Within ML-DFT (r2SCAN), amorphous Si0.65Pb0.19B0.08La0.08O1.73 (remark: a learned potential made the glass) is found to have a static dielectric constant of 8.
Within ML-r2SCAN+rVV10, cubic LiBr(110) grown on tetragonal AlGaAs2(100) [zincblende (110)] (remark: this method failed a lab check) is found to have a work of separation of 0.9 J/m².
Y2ZrCrGe3N (Cmmm, #65) was studied in ML-DFT (r2SCAN), where its formation energy equals -1.0 eV/atom.
Within ML-DFT (r2SCAN), the BaGe/GaN(0001) metal-semiconductor junction is found to have an interface energy of 1.4 J/m².
Within ML-r2SCAN+U+rVV10, FePt2N4·2H2O (C2/c, #15) is found to have a mean electron effective mass of 1.3 m_e.
NaTlBr4 (0 0 1) (P2_12_12_1, #19) was studied in ML-r2SCAN+rVV10, where its surface energy equals 0.2 J/m2.
amorphous Si0.51Y0.49O1.755 was studied in ML-r2SCAN+rVV10 (remark: a learned potential made the glass), where its Young's modulus equals 93 GPa.
Within ML-r2SCAN+rVV10, the 1L-BiOCl/PtTe interface is found to have a unrelaxed work of separation of 0.2 J/m².